crystal	symmetry	case	functional	remark	result
Mg2ZnSe2S	Cmc2_1, no. 36	hydrogen at an interstitial site (H_i), Δμ at the growth limit of lowest defect ΔH_f	ML-r2SCAN with HSE06 band edges	further charges may be stable	midgap formation energy 1.88 eV
Ga4Sb3As	I-42m, no. 121	silver atom occupying a gallium lattice site (AgGa)	an ML model of the study of a defect (r2SCAN+rVV10, against HSE06's band edges)	further charges may be stable	E_f(defect) at E_F = (E_V + E_C)/2 for the most favorable chemical potentials 1.17 eV